Rough figures, taken from calculations and perturbed at random

o-hafnium dioxide [Pca2_1], oxygen self-interstitial complexed with fluorine on the oxygen site
functional: approximate HSE06
remark: the host may rearrange around F_O–O_i(+1); F_O–O_i(-1) has rearranged away from the named sites
(-/+) thermodynamic transition level below the conduction band edge: 4.34 eV

alpha-aluminium oxide, calcium on the aluminum site complexed with carbon on the aluminum site
functional: approximate HSE06
pair binding energy for C_Al⁺ + Ca_Al⁰ ⇌ (C_Al–Ca_Al)⁺ (energy released on pairing): 1.19 eV

beta-gallia [C2/m], titanium on the gallium site
functional: approximate HSE06
(0/+) thermodynamic transition level above the valence band edge: 3.43 eV

ordered Hf0.5Zr0.5O2 [Pc], silicon on the hafnium site complexed with magnesium on the hafnium site, long-range-ordered alloy
functional: approximate HSE06
remark: some electrons of Mg_Hf–Si_Hf(-4) may be the host's own; Mg_Hf–Si_Hf(-4) may not be converged
(4-/2-) thermodynamic transition level below the conduction band edge: 0.36 eV

A-lanthanum(III) oxide, vacancy on the lanthanum sublattice complexed with germanium on the lanthanum site
functional: approximate HSE06
remark: the host may rearrange around Ge_La–v_La(0); Ge_La–v_La can rearrange into a lower defect; the host may rearrange around v_La(0)
pair binding energy for neutral pair from neutral constituents (energy released on pairing): 3.66 eV

zirconium oxide (ZrO2) [P4_2/nmc], migration of the chlorine interstitial, tetragonal, charge state -1
functional: approximate HSE06
remark: The r2SCAN search in the smaller supercell gave a path whose top lies 0.7 eV above this path's highest saddle in that same cell; With this defect the whole of the smaller supercell can distort from the tetragonal structure, and fall in r2SCAN by 1.8 eV; The lowest form's or the saddle's largest moves, in the smaller cell and then in HSE06, add up to over 0.8 Å, so HSE06's value is less sure
migration barrier in the (0 0 1) plane: 1.09 eV

hexagonal gallium(III) nitride, silicon on the gallium site complexed with iron on the gallium site
functional: approximate HSE06
pair binding energy for neutral pair from neutral constituents (energy released on pairing): 0.87 eV

c-silicon, tin on a lattice site complexed with sulfur on a lattice site
functional: approximate HSE06
pair binding energy for Fermi level at the valence band maximum (energy released on pairing): 0.36 eV

IGZO (InGaZnO4) [P2/m], vacancy on the gallium sublattice complexed with lithium on the zinc site, long-range-ordered alloy
functional: approximate HSE06
remark: the host may rearrange around Li_Zn–v_Ga(+2); the host may rearrange around Li_Zn–v_Ga(+1); Li_Zn–v_Ga can rearrange into a lower defect
(+/2+) thermodynamic transition level above the valence band edge: 0.39 eV

HfSiO4 [I41/amd], Y on Hf's site next to a vacancy of O
functional: approximate HSE06
pair binding energy for neutral pair from neutral constituents (energy released on pairing): 3.72 eV

zinc blende gallium(III) arsenide, vacancy on the gallium sublattice complexed with boron on the gallium site
functional: approximate HSE06
remark: B_Ga–v_Ga can rearrange into a lower defect; v_Ga can rearrange into a lower defect
pair binding energy for Fermi level at the valence band maximum (energy released on pairing): 0.38 eV

4H-SiC [P63mc], interstitial C
functional: approximate HSE06
(+/2+) thermodynamic transition level above the valence band edge: 0.33 eV

Ni [Fm-3m], Mo migration by the vacancy mechanism, fcc, on Ni's site, paired with a vacancy of Ni
functional: approximate r²SCAN
3D migration barrier: 1.07 eV

boron nitride (BN) [P6_3/mmc], migration of the sulfur interstitial, hexagonal, charge state 0
functional: approximate HSE06
migration barrier in the (0 0 1) plane: 0.2 eV

cubic indium sesquioxide, silicon on the indium site complexed with fluorine on the oxygen site
functional: approximate HSE06
pair binding energy for Fermi level in the middle of the gap (energy released on pairing): 0.25 eV

cubic yttrium(III) oxide, silicon on the yttrium site complexed with calcium on the yttrium site
functional: approximate HSE06
(2-/0) thermodynamic transition level below the conduction band edge: 0.28 eV

rock salt magnesia, scandium on the magnesium site complexed with boron on the magnesium site
functional: approximate HSE06
pair binding energy for B_Mg⁻ + Sc_Mg⁰ ⇌ (B_Mg–Sc_Mg)⁻ (energy released on pairing): 1.29 eV

wurtzite zinc(II) oxide, sodium on the zinc site complexed with sodium on the zinc site
functional: approximate HSE06
(2-/-) thermodynamic transition level above the valence band edge: 0.93 eV

titania (TiO2) [I4_1/amd], migration of the phosphorus interstitial, anatase, charge state +5
functional: approximate HSE06
3D migration barrier: 2.7 eV

alpha-quartz SiO2 [P3221], Mg on Si's site next to P on Si's site
functional: approximate HSE06
(-/0) thermodynamic transition level above the valence band edge: 2.5 eV

cubic boron arsenide, vacancy on the boron sublattice
functional: approximate HSE06
(-/0) thermodynamic transition level above the valence band edge: 0.79 eV

2H-molybdenum(IV) sulfide, hydrogen interstitial complexed with chlorine on the sulfur site
functional: approximate HSE06
pair binding energy for Cl_S⁺ + H_i⁺ ⇌ (Cl_S–H_i)²⁺ (energy released on pairing): -0.23 eV

wurtzite AlN [P63mc], Ge on Al's site next to S on N's site
functional: approximate HSE06
(-/0) thermodynamic transition level above the valence band edge: 5.17 eV